| Crystal | Symmetry | System | Functional | Remark | Result |
|---|---|---|---|---|---|
| strontium gallium arsenide Sr3Ga2As4 | C2/c | Ga_Sr–Sr_Ga double antisite, charge: 0 | ML-r2SCAN+rVV10 | - | energy to exchange two nearby atoms 3.03 eV |
| CuBS2 | I-42d | N on S's site | ML-HSE | further charges may be stable | transition level above valence band (0/-1) 0.30 eV |